formula  space group  case  functional  remark  result
orthorhombic Ir2In2B  Immm, No. 71  -  ML-r²SCAN  -  Drude plasma frequency 5.6 eV
monoclinic NaCr(SO4)2  C2/m, No. 12  sulfur–chromium anti-site defect pair, charge: 0  ML-r2SCAN+U  -  formation energy of a close antisite pair 3.7 eV
trigonal Rb2Sn2SbP  P3m1, No. 156  -  ML-r²SCAN  -  B0 27 GPa
hexagonal Sc3NiAl5  P-62m, No. 189  -  ML-r²SCAN  -  bulk resistivity at room temperature 24 μΩ cm
Sc5CuRh16  Fmm2  -  ML-r²SCAN  -  Drude plasma frequency 3.9 eV
single-layer arsenene in contact with Pt(111)  -  -  ML-r2SCAN+rVV10 with HSE06 band edges  this method failed a lab check  Schottky barrier height for electrons 0.9 eV
monoclinic Ti2WO6  P21/m, No. 11  -  ML-HSE06  -  estimated VBM–CBM gap 0.6 eV
rhombohedral Li6CrF12  R-3, No. 148  -  ML-r²SCAN  without LO-TO splitting  highest-frequency Γ mode without LO–TO splitting 667 cm^-1
Sn2Te5W  C2/c  -  ML-r2SCAN+rVV10  without LO-TO splitting  highest-frequency Γ mode without LO–TO splitting 213 cm^-1
InP/In0.625Al0.375As0.625P0.375 heterojunction, (001) orientation, at the in-plane lattice constant of InP  -  -  ML-HSE06 + SOC  this method failed a lab check  conduction band lineup (In0.625Al0.375As0.625P0.375 measured from InP) 0.2 eV
RuVSe4  Cm  -  ML-r2SCAN+rVV10  -  B0 45 GPa
Cu5ZnPt2O8  Immm  -  ML-r2SCAN+U  -  electron effective mass m* 3 m₀
orthorhombic C5H5CuN3O5  Pnma, No. 62  -  ML-r2SCAN+rVV10  -  B0 26 GPa
melt-quenched amorphous Nb0.55Bi0.32Ti0.13O2.12  -  -  ML-r2SCAN+rVV10  a learned potential made the glass  mass per unit volume 5.8 g/cc
(21-30)-oriented trigonal Ta3NbRh2S12 surface  P-31m, No. 162  -  ML-r2SCAN+rVV10  -  E_vac − EF 5.6 eV
triclinic Na2Sr4(O2)5  P-1, No. 2  -  ML-r²SCAN  -  electron effective mass m* 1.1 m₀
triclinic BaY2BiF11  P1, No. 1  -  ML-GW (G0W0@r2SCAN)  -  estimated VBM–CBM gap 9.0 eV
monoclinic C13H15BrO3  P21, No. 4  -  ML-HSE06 with spin-orbit coupling where it matters, over all directions  -  electron effective mass m* 6 m₀
triclinic Sr2Cu7(AsO4)6  P-1, No. 2  -  ML-r²SCAN  -  effective mass of a hole (m*h) 11 m₀
andalusite-type Al2SiO5(001)/Ni(001) interface  -  -  ML-r2SCAN+rVV10 with HSE06 band edges  -  Schottky barrier height for electrons 3.6 eV
AgNbF5  C2/c  (11-1) surface, from the bulk band edges  ML-HSE06  -  IP 6.7 eV
(100)-oriented tetragonal CaMgO2 surface  P4/nmm, No. 129  -  an ML model of the study of adsorption in HSE06 (starting from r2SCAN's structures)  -  adsorption energy E_ads of H at the HSE06 level 1.1 eV
InAs/In0.3125Ga0.6875As0.5P0.5 on GaAs(001)  -  -  ML-HSE06 + SOC  this method failed a lab check  conduction band lineup (In0.3125Ga0.6875As0.5P0.5 measured from InAs) 0.6 eV
ScAl3(100)/HgCdTe2(001) [zincblende (100)] Schottky contact  -  -  ML-r2SCAN+rVV10 with HSE06 band edges  this method failed a lab check  Schottky barrier height for electrons -0.3 eV
monoclinic Al10Hf2O19  Pm, No. 6  -  ML-r2SCAN, quasi-harmonic to first order  -  average linear CTE at 300 K (r2SCAN) 3 ppm/°C
hexagonal MoTe2(0001) with a δ-NbN(100) overlayer  -  -  ML-r2SCAN+rVV10  this method failed a lab check  work of separation 0.8 J/m^2
Ge(110) with a CaSe(100) overlayer  -  -  ML-r2SCAN+rVV10  this method failed a lab check  work of separation 0.5 J/m^2
monoclinic CuInW2O8  C2/c, No. 15  -  ML-r²SCAN  -  static dielectric constant κ 19
Mg3Sc3Al4Ga3O18  P21/m  -  ML-HSE06  -  estimated VBM–CBM gap 5.6 eV
(10-14)-oriented rhombohedral Al2C surface  R-3m, No. 166  -  ML-r²SCAN  -  E_vac − EF 3.8 eV
trigonal Sc4CoAgMo2O14  P-3m1, No. 164  -  ML-r2SCAN+U  -  effective mass of a hole (m*h) 6 m₀
TiSi2(010) (Cmcm)/Cu2SiS3(010) Schottky contact  -  -  ML-r2SCAN+rVV10 with HSE06 band edges  this method failed a lab check  Schottky barrier height for electrons 1.5 eV